According to ML-r2SCAN+rVV10, amorphous silicon lanthanum oxynitride (Si0.92La0.08O0.841N0.746) (remark: a learned potential made the glass) has a density (d) of 3.1 g/cm³.
At the ML-r2SCAN+rVV10 level, amorphous Ga0.85Zn0.15Ox (remark: a learned potential made the glass) shows a density (d) of 5.2 g/cm³.
At the ML-r2SCAN+rVV10 level, amorphous Sr0.61Y0.2Al0.19Ox (remark: a learned potential made the glass) shows a density (d) of 4.4 g/cm³.
According to ML-r2SCAN+rVV10, amorphous Al0.66Si0.21Mg0.13Ox (remark: a learned potential made the glass) has a density (d) of 2.9 g/cm³.
According to ML-r2SCAN+rVV10, amorphous Ti0.57Te0.37Sn0.06 (remark: a learned potential made the glass) has a density (d) of 5.4 g/cm³.
According to ML-r2SCAN+rVV10, amorphous Nb61Al25B14 oxide (remark: a learned potential made the glass) has a density (d) of 3.8 g/cm³.
According to ML-r2SCAN+rVV10, amorphous Sn0.56Al0.44Ox (remark: a learned potential made the glass) has a density (d) of 5.4 g/cm³.
According to ML-r2SCAN+rVV10, amorphous Ta76Mg13Sr11 oxide (remark: a learned potential made the glass) has a density (d) of 7.1 g/cm³.
According to ML-r2SCAN+rVV10, amorphous Hf0.77Ta0.14La0.09Ox (remark: a learned potential made the glass) has a density (d) of 9.0 g/cm³.
According to ML-r2SCAN+rVV10, amorphous Te0.83La0.1Ge0.07 (remark: a learned potential made the glass) has a density (d) of 5.7 g/cm³.
According to ML-r2SCAN+rVV10, amorphous aluminum yttrium oxide (Y/(Al+Y) = 0.11) (remark: a learned potential made the glass) has a density (d) of 3.4 g/cm³.
According to ML-r²SCAN, amorphous B0.45Si0.42Al0.08Mo0.05 (remark: a learned potential made the glass) has a density (d) of 4.2 g/cm³.
According to ML-r2SCAN+rVV10, amorphous Te76Si15Ti9 oxide (remark: a learned potential made the glass) has a density (d) of 5.0 g/cm³.
At the ML-r2SCAN+rVV10 level, amorphous Si53Ba34Ni13 oxide (remark: a learned potential made the glass) shows a density (d) of 4.0 g/cm³.
According to ML-r2SCAN+rVV10, amorphous As41Ge26Te8S25 (remark: a learned potential made the glass) has a density (d) of 4.3 g/cm³.
At the ML-r2SCAN+rVV10 level, amorphous Ge0.52Mg0.29Sn0.14Zn0.05Ox (remark: a learned potential made the glass) shows a density (d) of 4.6 g/cm³.
At the ML-r2SCAN+rVV10 level, amorphous S0.47Ta0.28Sb0.25 (remark: a learned potential made the glass) shows a density (d) of 7.0 g/cm³.
At the ML-r²SCAN level, amorphous Hf29Ti23B30Mn18 (remark: a learned potential made the glass) shows a density (d) of 8.8 g/cm³.
At the ML-r2SCAN+rVV10 level, amorphous B0.76Si0.19Zn0.05Ox (remark: a learned potential made the glass) shows a density (d) of 2.1 g/cm³.
At the ML-r2SCAN+rVV10 level, amorphous Sb54Ge16Se21S9 (remark: a learned potential made the glass) shows a density (d) of 5.4 g/cm³.
At the ML-r²SCAN level, amorphous B0.77Al0.13Si0.1 (remark: a learned potential made the glass) shows a density (d) of 4.2 g/cm³.
According to ML-r2SCAN+rVV10, amorphous W69B27Ca4 oxynitride with 67% N (remark: a learned potential made the glass) has a density (d) of 7.5 g/cm³.
According to ML-r2SCAN+rVV10, amorphous Ta0.8Al0.1P0.1Ox (remark: a learned potential made the glass) has a density (d) of 6.6 g/cm³.
According to ML-r2SCAN+rVV10, amorphous silicon lanthanum oxynitride (Si0.8La0.2O0.568N0.888) (remark: a learned potential made the glass) has a density (d) of 3.8 g/cm³.